Predictions of a model fitted to DFT for real and hypothetical materials.

formula  theory  remark  predicted Tauc gap [eV]
amorphous Al51Ta18Zr17Sc14 oxide  ML-r2SCAN with HSE06's shift  a learned potential made the glass; this method failed a lab check  5.1